Approximate values from a learned model for known or invented materials

Calculations on amorphous B–C–N (9 at.% B, 84 at.% C and 7 at.% N, 3.268 g/cc) with ML-r²SCAN+rVV10 (remark: a learned potential made the glass) yield a formation energy of 0.50 eV/atom.

Calculations on amorphous Si$_{0.65}$Ca$_{0.18}$La$_{0.17}$O$_{x}$ with ML-r²SCAN+rVV10 (remark: a learned potential made the glass) yield a formation energy of -3.21 eV/atom.

With ML-r2SCAN, we obtain for amorphous Ni–Y (72 at.% Ni and 28 at.% Y) (remark: a learned potential made the glass) a formation energy of -0.23 eV/atom.

Calculations on amorphous SnGaSiWO$_{x}$ (Sn:Ga:Si:W = 76:11:8:5) with ML-r²SCAN+rVV10 (remark: a learned potential made the glass) yield a formation energy of -1.86 eV/atom.

With ML-r²SCAN+rVV10, we obtain for amorphous W$_{0.74}$Sc$_{0.26}$O$_{x}$ (remark: a learned potential made the glass) a formation energy of -2.56 eV/atom.

Calculations on amorphous B:H (53 at.% H, 1.983 g/cc) with ML-r²SCAN+rVV10 (remark: a learned potential made the glass) yield a formation energy of 0.03 eV/atom.

Calculations on amorphous Si88P12 oxynitride with 40% N with ML-r²SCAN+rVV10 (remark: a learned potential made the glass) yield a formation energy of -2.03 eV/atom.

With ML-r²SCAN+rVV10, we obtain for amorphous Zn$_{0.52}$Sn$_{0.21}$Ga$_{0.18}$Al$_{0.09}$O$_{x}$ (remark: a learned potential made the glass) a formation energy of -1.86 eV/atom.